Q: What does ML-DFT (r2SCAN) give for SnGa2Ba3Ge (Imm2)?
A: The elastic constant (C13) is 19 GPa.